ML estimates for materials that may not exist.

ML-r²SCAN+rVV10 gives C13H10N4O (P-1) an effective hole mass of 7.2 m_e.